Rough figures, taken from calculations and perturbed at random

{"formula": "YOF", "case": "Si_i with charge 0, rhombohedral", "xc": "approximate HSE06", "remark": "In r2SCAN a form with the displaced host atom further from the guest, or the host further rearranged, lies up to 0.4 eV below the lowest compact form; In r2SCAN the search met a form with two or more host atoms on other elements' sites, 1.7 eV under the path's top", "migration enthalpy (within the (0 0 1) plane) [eV]": 0.91}
{"formula": "YF3", "sg": "Pnma", "case": "mobile interstitial Ta, q = +2, orthorhombic, unpaired electrons: 1", "xc": "approximate HSE06", "migration barrier (along [0 1 0]) [eV]": 2.26}